Output of a DFT surrogate.

Crystal; Space group; System; Theory; Ionization potential [eV]
CaInGaF6; P312; (11-22) surface; ML-DFT (r2SCAN); 6.5